These calculated values have been blurred a little, so none is exact

* Ga2O3 [#12], vacancy-mediated chlorine diffusion on the oxygen sublattice, β-phase, charge state +1: approximate r²SCAN migration energy along [0 1 0] 4.19 eV
* AlN, (Hf_{Al}–Li_{Al}) defect complex: approximate HSE06 pairing energy (energy cost of separating the pair) for Hf_{Al}• + Li_{Al}′′ → (Hf_{Al}-Li_{Al})′ 1.48 eV
* HfO2 [#29], (Mg_{Hf}–Y_{Hf}) defect complex: approximate HSE06 (remark: the host may rearrange around Mg_Hf(+1)) pairing energy (energy cost of separating the pair) for Mg_{Hf}• + Y_{Hf}′ → (Mg_{Hf}-Y_{Hf})× 0.89 eV
* alpha-Al2O3 [#167], Li_{Al}: approximate HSE06 transition level ε(2-/-) measured from the VBM 1.6 eV
* GaN, (Cd_{Ga}–Va_{Ga}) defect complex: approximate HSE06 (remark: Cd_Ga–v_Ga(+2) can rearrange into a lower defect; the host may rearrange around Cd_Ga–v_Ga(+2); Cd_Ga–v_Ga can rearrange into a lower defect) pairing energy (energy cost of separating the pair) for Cd_{Ga}• + Va_{Ga}• → (Cd_{Ga}-Va_{Ga})•• 2.43 eV
* ordered Hf0.5Zr0.5O2 [#7], (Ga_{Hf}–Va_{O}) defect complex, chemically ordered alloy: approximate HSE06 (remark: some electrons of Ga_Hf(-3) may be the host's own; the host may rearrange around Ga_Hf(-3)) pairing energy (energy cost of separating the pair) for EF at the CBM 0.77 eV
* 2H-MoS2 [P63/mmc], F on S's site next to O on S's site: approximate HSE06 pairing energy (energy cost of separating the pair) for F_{S}′ + O_{S}× → (F_{S}-O_{S})′ 0.13 eV
* β-Si3N4 [P63/m], P on Si's site next to interstitial O: approximate HSE06 transition level ε(0/+) measured from the VBM 1.88 eV
* Si2N2O [#36], Ni_{i} diffusion, orthorhombic, charge state 0: approximate r²SCAN migration energy along [0 0 1] 0.76 eV